Estimates, from a fitted model

Columns: ML-estimated bulk modulus [gigapascals]; ML-estimated melting temperature T_m [K]
Hf4N (hafnium nitride) = 150 2390
Ca0.97Ru0.0416Ti0.4784Si1.5O5 = 130 1679
VGaO4 (vanadium gallium oxide) = 110 1305
Y6CrO12 = 150 2143
V-Co-Ru compound VCo0.15Ru0.85 = 250 1802
Mg0.18Mn0.82Cr2O4 (magnesium manganese chromium oxide) = 200 2294
Li3As7 (lithium arsenide) = 30 789
Ta12MoO33 (tantalum molybdenum oxide) = 180 1944
Ba2DyTaO6 (barium dysprosium tantalum oxide) = 150 2884
KCr9Ga3O11 (potassium chromium gallium oxide) = 130 1720
Fe2ZrO4 (iron zirconium oxide) [Fd-3m] = 150 1890
Pr2Sn2W2O11 = 100 1556
Ag0.93Sb0.07 (silver antimonide) = 90 1048
KEu0.8Yb0.2S2 (potassium europium ytterbium sulfide) = 43 1523
Ga7P6O24 = 41 1216
Yb3Al15Ti5O37 (ytterbium aluminum titanium oxide) = 190 2033